Surrogate-model predictions

* Pm-3m MgAg(110) on Fd-3m LaNi2(111): ML-estimated r2SCAN+rVV10 work of separation per unit area 2.1 J/m^2
* NbSe2 (0001) (P63/mmc)/MgF2 (110) (P42/mnm) junction: ML-estimated r2SCAN+rVV10 (remark: this method failed a lab check: work of separation) work of separation per unit area 0.25 J/m^2